According to ML-r2SCAN, the (10-10) face of ZrPt2GaSb2 (No. 194) has a r²SCAN ΔE_ads(H) of -0.48 eV.

According to an ML model of the study of adsorption in HSE06 (starting from r2SCAN's structures), the (0001) face of Ta3SiC2 (No. 194) has a HSE06 ΔE_ads(H) of -1.17 eV.

According to ML-r2SCAN, the (001) face of MnCo2Si2Rh (No. 1) has a r²SCAN ΔE_ads(O) of -0.52 eV.

According to ML-RPBE, the (001) surface of Ti6Be6Sb9Te6As7 (P21212) has a *COOH adsorption energy ΔE from RPBE of -0.21 eV.

At the ML model of the study of adsorption in HSE06+D4 (starting from r2SCAN's structures) level, the (110) face of CdBaSe2 (No. 122) shows a ΔE_ads(CO) at the HSE06-D4 level of -0.32 eV.

At the ML-RPBE level, the (0001) face of SrYScTi2N5 (No. 160) shows a RPBE adsorption energy of O of -0.64 eV.

According to ML-r2SCAN, the (001) surface of BaLa2O2 (I4/mmm) has a ΔE_ads(NH3) at the r²SCAN level of -0.91 eV.

At the ML-RPBE level, the (001) surface of Sr4CaS5 (I4/m) shows a RPBE adsorption energy of H of 1.61 eV.

According to an ML model of the study of adsorption in HSE06+D4 (starting from r2SCAN's structures), the (0001) surface of K3Ag3Sb2 (R-3m) has a H adsorption energy (HSE06+D4) of 1.00 eV.

According to ML-r2SCAN, the (10-13) face of LaPd2Al (No. 194) has a ΔE_ads(NH3) at the r²SCAN level of -0.93 eV.

At the ML model of the study of adsorption in HSE06+D4 (starting from r2SCAN's structures) level, the (013) surface of Ca2Pd3 (Immm) shows an O adsorption energy (HSE06+D4) of -0.52 eV.

At the ML model of the study of adsorption in HSE06+D4 (starting from r2SCAN's structures) level, the (0001) face of Al3Rh2 (No. 166) shows a H adsorption energy (HSE06+D4) of -0.37 eV.

According to an ML model of the study of adsorption in HSE06 (starting from r2SCAN's structures), the (103) face of DyNi5B2 (No. 71) has a HSE06 ΔE_ads(H) of -0.84 eV.

According to an ML model of the study of adsorption in HSE06+D4 (starting from r2SCAN's structures), the (100) surface of LiCoCu2 (Cmmm) has a S adsorption energy (HSE06+D4) of -2.59 eV.

At the ML-r2SCAN level, the (10-10) surface of Nd10Ge3Si3 (P-62m) shows a r²SCAN ΔE_ads(H) of -1.10 eV.

According to ML-RPBE, the (111) surface of MoGe3 (Pm-3m) has a RPBE adsorption energy of N of 0.31 eV.

According to ML-r2SCAN, the (01-12) face of Ta2CTeSe (No. 156) has a r²SCAN ΔE_ads(Cl) of -1.69 eV.

According to ML-BEEF-vdW, on RPBE's structures, the (0001) face of Ru5Pd (No. 189) has a S adsorption energy (BEEF-vdW) of -2.17 eV.

At the ML model of the study of adsorption in HSE06 (starting from r2SCAN's structures) level, the (0001) face of W3Au2N2 (No. 194) shows a CO adsorption energy (HSE06) of -0.41 eV.

At the ML-RPBE level, the (101) face of LaNiCo (No. 62) shows a RPBE adsorption energy of H of -0.62 eV.

According to ML-RPBE, the (10-11) face of ZnSi2C2 (No. 160) has a RPBE adsorption energy of O of -0.65 eV.

At the ML-RPBE level, the (111) surface of La5Se5S2 (C2/m) shows a RPBE adsorption energy of O of -1.46 eV.

At the ML model of the study of adsorption in HSE06+D4 (starting from r2SCAN's structures) level, the (101) surface of Nd2TbTaN4 (C2/c) shows a H adsorption energy (HSE06+D4) of -0.52 eV.

According to ML-RPBE, the (210) face of AcZnTl (No. 62) has a *CH3 adsorption energy ΔE from RPBE of 0.65 eV.